Estimates, from a fitted model

For each compound: ML-estimated band gap [electronvolts]; ML-estimated volume per atom [Å³]; ML-estimated Young's modulus [GPa]
Ba0.08Ge0.92Se (Fm-3m, No. 225), 1.11 25 55
Cs2ZnSe2, 3.50 36 22.0
C0.7Mg0.3, 3.74 12.5 81
Gd0.02Ho0.98FeO3, 2.10 11.3 226
Cs2AgBiBr0.78I5.22, 1.97 42 20.9
KH2BO3, 6.41 11.2 35.9
Ga4HgSb4Se (R3m, No. 160), 0.52 28 71
Zr3Ag3N2F9, 3.53 13.3 85